Estimates for ideal, clean interfaces

ML-r2SCAN+rVV10 predicts that cubic HfW$_2$(100) deposited on cubic Ba$_3$SnO(100) has an ideal work of separation (W$_{sep}$) of 2.63 J m-2.
ML-r2SCAN+rVV10 gives the interface between Pd(001) and Ta$_3$N$_5$(011) (pseudobrookite structure) (remark: this method failed its lab check) a separation work of 2.1 J m-2.
ML-r2SCAN+rVV10 predicts that W(110) [Pm$\bar{3}$n] deposited on tetragonal CuInTe$_2$(110) (remark: this method failed a lab check: work of separation) has an ideal work of separation (W$_{sep}$) of 2.43 J m-2.
ML-r2SCAN+rVV10 predicts that tetragonal Ti$_5$Si$_4$(001) deposited on tetragonal Ba$_2$Nb$_5$O$_9$(001) has an ideal work of separation (W$_{sep}$) of 2.01 J m-2.
ML-r2SCAN+rVV10 gives Fm-3m Rh(110) on P4/mcc NbTe4(110) an ideal work of separation (W$_{sep}$) of 2.64 J m-2.
ML-r2SCAN+rVV10 gives cubic Li(110) deposited on cubic BaF$_2$(110) (remark: this method failed a lab check: work of separation) an ideal work of separation (W$_{sep}$) of 0.66 J m-2.
ML-r2SCAN+rVV10 gives tetragonal WSi$_2$(101) deposited on cubic ZrN(100) an ideal work of separation (W$_{sep}$) of 2.41 J m-2.
ML-r2SCAN+rVV10 predicts that tetragonal MgGeP$_2$(110) deposited on orthorhombic Bi$_2$SiO$_5$(110) has an ideal work of separation (W$_{sep}$) of 1.44 J m-2.
ML-r2SCAN+rVV10 gives tetragonal Ba$_2$OTe(001) deposited on trigonal Ge$_2$Sb$_2$Te$_5$(0001) an ideal work of separation (W$_{sep}$) of 0.36 J m-2.
ML-r2SCAN+rVV10 predicts that P63/mmc Tc(0001) on P63/mmc Ru(10-10) has an ideal work of separation (W$_{sep}$) of 5.65 J m-2.
ML-r2SCAN+rVV10 predicts that Ca(111) on HfO2(−111) (baddeleyite structure) (remark: this method failed a lab check: a work of adhesion's change between two substrates) has a separation work of 1.31 J m-2.
ML-r2SCAN+rVV10 predicts that orthorhombic Nb$_3$B$_4$(001) deposited on tetragonal AlGaAs$_2$(112) [zincblende (110)] (remark: this method failed a lab check: work of separation) has an ideal work of separation (W$_{sep}$) of 2.72 J m-2.
ML-r2SCAN+rVV10 gives trigonal NiTe$_2$(0001) deposited on rhombohedral RbErS$_2$(0001) (remark: this method failed a lab check: work of separation) an ideal work of separation (W$_{sep}$) of 0.32 J m-2.
ML-r2SCAN+rVV10 gives cubic KBr(110) deposited on monoclinic Pb$_2$O$_3$(100) an ideal work of separation (W$_{sep}$) of 0.38 J m-2.
ML-r2SCAN+rVV10 gives cubic Cu(111) deposited on cubic YB$_{12}$(110) an ideal work of separation (W$_{sep}$) of 3.25 J m-2.
ML-r2SCAN+rVV10 predicts that P6/mmm AlB2(10-12) on I4/mmm Ba2SnO4(001) (remark: this method failed a lab check: work of separation) has an ideal work of separation (W$_{sep}$) of 1.57 J m-2.
ML-r2SCAN+rVV10 predicts that rhombohedral MgPSe$_3$(0001) deposited on hexagonal WS$_2$(0001) has an ideal work of separation (W$_{sep}$) of 0.27 J m-2.
ML-r2SCAN+rVV10 predicts that the interface between Sc(0001) and Ca-terminated CaSnO$_3$(010) (orthorhombic perovskite structure) (remark: this method failed a lab check: a work of adhesion's change between two substrates) has a separation work of 1.9 J m-2.
ML-r2SCAN+rVV10 gives hexagonal TaB$_2$(10$\bar{1}$1) deposited on cubic PbSe(110) (remark: this method failed a lab check: work of separation) an ideal work of separation (W$_{sep}$) of 1.12 J m-2.
ML-r2SCAN+rVV10 predicts that orthorhombic Mo$_2$C(010) deposited on tetragonal LaCuOS(101) (remark: this method failed a lab check: work of separation) has an ideal work of separation (W$_{sep}$) of 2.18 J m-2.
ML-r2SCAN+rVV10 gives P4/mmm FePd(001) on F-43m GaAs(100) (remark: this method failed a lab check: work of separation) an ideal work of separation (W$_{sep}$) of 3.01 J m-2.
ML-r2SCAN+rVV10 predicts that Fm-3m ZrB12(110) on I-42d CuAlS2(110) (remark: this method failed a lab check: work of separation) has an ideal work of separation (W$_{sep}$) of 2.01 J m-2.
ML-r2SCAN+rVV10 predicts that tetragonal CaZnF$_4$(001) deposited on orthorhombic GeAsSe(001) has an ideal work of separation (W$_{sep}$) of 0.36 J m-2.
ML-r2SCAN+rVV10 gives the interface between V(110) and Hf-terminated HfB$_2$(0001) (aluminium diboride structure) (remark: this method has passed no lab check, and failed one on pairs that react) a separation work of 4.74 J m-2.